Machine-learning estimates, not calculations

formula & theory & work of separation [J/m²] \\
\hline
P63/mcm Ta5N6(0001) on Fm-3m Co(100) & surrogate r²SCAN+rVV10 & 2.78 \\
hexagonal NbAu$_2$(11$\bar{2}$0)/monoclinic Pt$_3$Si(10$\bar{1}$) interface & surrogate r²SCAN+rVV10 & 3.41 \\
orthorhombic KCuO$_2$(110)/rhombohedral RbErO$_2$(10$\bar{1}$4) interface & surrogate r²SCAN+rVV10 & 0.62 \\
orthorhombic ScAlN$_2$(010) [wurtzite (10-10)]/tetragonal BaTe$_2$(112) interface & surrogate r²SCAN+rVV10 & 1.09 \\